orthorhombic Rb₃InBi₂ [Ibam, no. 72], Rb_In, in the growth regime where the defect forms most readily / ML-r²SCAN+rVV10 with HSE06 band edges (remark: further charges may be stable) / formation energy (E_F = E_g/2) 1.38 eV
1L MoSe₂ covered by amorphous Ge₀.₆Mg₀.₄O₁.₆ / ML-r²SCAN with hybrid band edges (remark: a learned potential made the glass; this method failed a lab check) / conduction band offset (CBO, Ge₀.₆Mg₀.₄O₁.₆ minus MoSe₂) 0.84 eV
interface of InGaAs (In fraction 0.6875) with AlGaSb (Al fraction 0.9375), coherently strained to (001)-oriented In₀.₆₂₅Al₀.₃₇₅As / ML-HSE06 with spin–orbit coupling (remark: this method failed a lab check) / valence-band edge of In₀.₆₈₇₅Ga₀.₃₁₂₅As above that of Al₀.₉₃₇₅Ga₀.₀₆₂₅Sb -0.41 eV
orthorhombic AlTiV₂O₆ [Fmm2, no. 42] / ML-HSE06 / estimated E_gap 1.27 eV